Neural-network predictions for materials that may not exist (not simulated directly):

Im-3m Nb(110) on P63/mmc InGaO3(11-20)
functional: ML-r2SCAN+rVV10 with HSE06 band edges
remark: this method failed a lab check
n-type SBH: -0.2 eV

Th<sub>3</sub>Be<sub>2</sub>ZnW<sub>4</sub>N<sub>14</sub> (R3)
functional: ML-DFT-r2SCAN
m<sub>h</sub>: 1.9 m_0

potassium plutonium titanium chloride K<sub>4</sub>PuTi<sub>3</sub>Cl<sub>14</sub> (Pmmn)
functional: ML-r2SCAN+U+rVV10
electron band mass: 16 m_0

lanthanum yttrium hafnium oxide La<sub>3</sub>Y<sub>5</sub>HfO<sub>14</sub> (P321)
functional: ML-DFT-r2SCAN
κ<sub>L</sub> (avg., isotopically pure, 300 K, r2SCAN-BTE): 2.4 W/(m K)

La8AgSbTe (I4/mmm)
functional: ML-DFT-r2SCAN
ΔH<sub>f</sub>: -0.6 eV/atom

titanium cobalt tungsten nitride Ti<sub>4</sub>CoW<sub>3</sub>N<sub>12</sub> (Cmcm)
functional: ML-DFT-r2SCAN
ΔH<sub>f</sub>: -0.8 eV/atom

a-Hf–Sn–O–N (22.9 at.% Hf, 14.6 at.% Sn, 37.5 at.% O and 25 at.% N)
functional: ML-r2SCAN+rVV10
remark: a learned potential made the glass
density ρ: 8.7 g/cm^3

Mg<sub>2</sub>In<sub>6</sub>Sn<sub>2</sub>AsP<sub>9</sub> (P3m1), temperature: 300
functional: ML-r2SCAN+rVV10
κ<sub>L</sub> (avg., isotopically pure, 300 K, r2SCAN-BTE): 22 W/(m K)